Rough figures, taken from calculations and perturbed at random.

We report the approximate DFT (r2SCAN) interfacial segregation energy relative to bulk GaAs for interstitial Cu at the Al0.5Ga0.5As/GaAs(001) interface (0.78·10¹⁴ at./cm²) as about -0.2 eV.
The interface segregation energy E_seg with respect to bulk Ge that approximate DFT (r2SCAN) assigns to Mg in place of Ge or Si at the interface of Ge on Si(001) (0.84×10¹⁴ per cm²) is about 0.14 eV.
As for interstitial Cu at the In0.5Ga0.5As/InP(001) interface (0.72·10¹⁴ at./cm²), the interfacial segregation energy relative to bulk In0.5Ga0.5As with approximate DFT (r2SCAN) comes out at -0.04 eV.
Our approximate DFT (r2SCAN) estimate of the interface segregation energy E_seg with respect to bulk Si for Al substituting for Ge or Si at the Si0.75Ge0.25/Si(001) heterointerface (0.84·10¹⁴ at./cm²) (remark: the alloy is an ordered stand-in) is about -0.09 eV.
The approximate DFT (r2SCAN) interfacial segregation energy relative to bulk In0.5Al0.5As for Bi incorporated on As or P sites at the In0.5Al0.5As/InP(001) heterojunction interface (1.43·10¹⁴ at./cm²) is -0.13 eV.
Evaluating the interface segregation energy E_seg with respect to bulk Ge for substitutional Pb on Ge or Si sites at the Ge/Si0.25Ge0.75(001) interface (0.79·10¹⁴ at./cm²) (remark: the alloy is an ordered stand-in) with approximate DFT (r2SCAN) gives about -0.04 eV.
For the interface segregation energy E_seg with respect to bulk Ge for Li as an interstitial at the interface of Ge on Si(001) (0.84×10¹⁴ per cm²), the approximate DFT (r2SCAN) value is -0.06 eV.
Checked the approximate hybrid DFT (HSE06) interface segregation energy E_seg with respect to bulk Ge for substitutional Mg on Ge or Si sites at the Ge/Si(111) interface (1.95·10¹⁴ at./cm²) and got 0.1 eV.
